Estimates for ideal, clean interfaces

[estimated r²SCAN+rVV10] Ti₂InN(0001) [P6₃/mmc] on an AlP(110) [F4̄3m] substrate (remark: this method failed a lab check: work of separation): work of separation = 3.06 J/m²
[estimated r²SCAN+rVV10] Ba₂NF(011̄2) [R3̄m] on a RuGa₂(001) [Fddd] substrate: work of separation = 0.78 J/m²
[estimated r²SCAN+rVV10] Ir(001) on top of HfO₂(111) (baddeleyite structure) (remark: this method failed a lab check: a work of adhesion's change between two substrates): work of separation = 1.55 J/m²
[estimated r²SCAN+rVV10] ThRh₃(111) [Pm3̄m] on a Pt(111) [Fm3̄m] substrate: work of separation = 4.03 J/m²
[estimated r²SCAN+rVV10] SrZrO₃(010) [Pnma] on a BaO₂(001) [I4/mmm] substrate: work of separation = 0.78 J/m²
[estimated r²SCAN+rVV10] YP(100) [Fm3̄m] on a NbAs(103) [I4₁md] substrate: work of separation = 1.02 J/m²
[estimated r²SCAN+rVV10] Au(001) on top of YF₃(001) (β-YF3 structure) (remark: this method failed a lab check: a work of adhesion's change between two substrates): work of separation = 0.56 J/m²
[estimated r²SCAN+rVV10] Li(100) [Im3̄m] on a BaAg₅(112̄1) [P6/mmm] substrate: work of separation = 1.34 J/m²
[estimated r²SCAN+rVV10] Nb₃Se₄(101̄0) [P6₃/m] on a NdN(100) [Fm3̄m] substrate (remark: this method failed a lab check: work of separation): work of separation = 1.18 J/m²
[estimated r²SCAN+rVV10] Mo(100) [Im3̄m] on a La(0001) [P6₃/mmc] substrate: work of separation = 3.28 J/m²
[estimated r²SCAN+rVV10] Fd-3m NdMg2(111) on I4/mmm In(101): work of separation = 1.86 J/m²
[estimated r²SCAN+rVV10] TiSi₂(010) [Cmcm] on a Gd₂BiO₂(001) [I4/mmm] substrate: work of separation = 2.54 J/m²
[estimated r²SCAN+rVV10] Cd(0001) on top of TaN(001) (rock salt structure) (remark: this method has passed no lab check, and failed one on pairs that react): work of separation = 1.23 J/m²
[estimated r²SCAN+rVV10] Zr₂Ni(211) [I4/mcm] on a NbGe₂(101̄0) [P6₂22] substrate: work of separation = 3.71 J/m²
[estimated r²SCAN+rVV10] Ge₂As₂Te₅(0001) [P3̄m1] on an Ag₂O₃(010) [Fdd2] substrate: work of separation = 2.8 J/m²
[estimated r²SCAN+rVV10] YGe₃(010) [Cmcm] on a Cr(110) [Im3̄m] substrate: work of separation = 3.49 J/m²
[estimated r²SCAN+rVV10] PtGe₂(110) [Pnnm] on a TaAs(101) [I4₁md] substrate: work of separation = 2.21 J/m²
[estimated r²SCAN+rVV10] Ti₃InN(111) [Pm3̄m] on a Ta₃AlC₂(0001) [P6₃/mmc] substrate: work of separation = 4.93 J/m²
[estimated r²SCAN+rVV10] Ti₂AlC(0001) [P6₃/mmc] on a TaB₂(101̄1) [P6/mmm] substrate: work of separation = 4.62 J/m²
[estimated r²SCAN+rVV10] TaRu(110) [P4/mmm] on a MoB₂(101̄1) [R3̄m] substrate: work of separation = 5.13 J/m²
[estimated r²SCAN+rVV10] K₂SnCl₆(100) [Fm3̄m] on an AlF₃(011̄2) [R3̄c] substrate: work of separation = 0.38 J/m²
[estimated r²SCAN+rVV10] MgAu(100) [Pm3̄m] on a Pd(111) [Fm3̄m] substrate: work of separation = 3.52 J/m²
[estimated r²SCAN+rVV10] TaRu(101) [P4/mmm] on a PtCoO₂(011̄2) [R3̄m] substrate: work of separation = 3.71 J/m²
[estimated r²SCAN+rVV10] NbAs(001) [I4₁md] on a Na₂O(111) [Fm3̄m] substrate (remark: this method failed a lab check: work of separation): work of separation = 1.58 J/m²
[estimated r²SCAN+rVV10] HfH₂(112) [I4/mmm] on a HfZrO₄(001) [P2₁] [ferroelectric hafnia (100)] substrate (remark: this method failed a lab check: work of separation): work of separation = 1.65 J/m²
[estimated r²SCAN+rVV10] NaHF₂(011̄2) [R3̄m] on a CdAs₂O₆(101̄2) [P3̄1m] substrate: work of separation = 0.81 J/m²
[estimated r²SCAN+rVV10] Au₂O₃(110) [Fdd2] on a TlBiS₂(011̄2) [R3̄m] substrate: work of separation = 2.21 J/m²
[estimated r²SCAN+rVV10] Nb(110) on top of Ga₂O₃(112̄0) (corundum structure) (remark: this method failed a lab check: a work of adhesion's change between two substrates): work of separation = 3.35 J/m²
[estimated r²SCAN+rVV10] Cr₂AlC(101̄0) [P6₃/mmc] on a WSi₂(101) [I4/mmm] substrate: work of separation = 2.17 J/m²
[estimated r²SCAN+rVV10] F-43m NiMnSb(110) on I4/mcm CuAl2(110): work of separation = 2.19 J/m²
[estimated r²SCAN+rVV10] Nb(110) [Im3̄m] on a MgB₄(100) [Pnma] substrate (remark: this method failed a lab check: work of separation): work of separation = 3.17 J/m²
[estimated r²SCAN+rVV10] CoGa₃(111) [P4₂/mnm] on a Zr₂InN(0001) [P6₃/mmc] substrate: work of separation = 3.65 J/m²